The following values are all machine-learning estimates of the named functional's results, rather than calculations or measurements. Some random noise has been added.

Question: For substitutional C at an interface site in the Cr3Si/SiGe(001) stack (remark: an idealized interface), what is the energy of segregation (dopant at the optimal interface site minus dopant in the semiconductor) in ML-estimated r2SCAN? Answer: -1.9 eV.
Evaluating the binding energy for the B adatom as a nearest neighbour of Cu at a site normally held by Mo in monolayer MoSe2 (remark: all defects neutral) with ML-estimated HSE06 gives 3.2 eV.
Density functional theory with ML-estimated HSE06 puts the pairwise binding energy for Al at an interstitial site directly beside one O atom in an interstitial position in SiGe, ordered as zinc blende (the real alloy is random) (remark: all defects neutral) at 1.38 eV.
Density functional theory with ML-estimated r2SCAN puts the bulk-to-interface transfer energy (dopant energy at the best interface site minus that in the semiconductor) for the Al interstitial at the interface of SrGe on Si(110) (remark: an idealized interface) at about -3.30 eV.
Note on one Zn atom in place of a host Si atom placed at the ZrSi-on-Si(110) interface (remark: an idealized interface): segregation energy (negative when the best interface site is more stable than a site inside the semiconductor) with ML-estimated r2SCAN is -2.0 eV.
Density functional theory with ML-estimated r2SCAN+rVV10 puts the separation energy per unit area (after relaxation, impurity kept on the side that minimizes the energy) for a film of Au(001) on IrO2(101) (rutile structure) with O impurities at 7.1e14 cm⁻² at the interface (remark: this method has passed no lab check, and failed one on pairs that react) at about 1.7 J/m2.
[ML-estimated r2SCAN] The segregation energy (minimum dopant energy over interface sites minus its energy within the semiconductor) for one Hf atom in an interstitial position at the plane of contact between amorphous Y0.8Al0.2O1.5 and Si(001) (remark: an idealized interface; a learned potential made the glass) is -2.8 eV.
The value we adopt for the ML-estimated r2SCAN segregation energy (energy change on moving the dopant from inside the semiconductor to its most stable interface site) of an interstitial Cu atom at the interface between Ir2Si and SiGe(001) (remark: an idealized interface) is about -1.5 eV.
Checked the ML-estimated r2SCAN segregation energy per atom (most stable interface position minus a position inside the semiconductor) for interstitial B at the junction of Nb3Ge and Si(111) (remark: an idealized interface) and got about -3.5 eV.
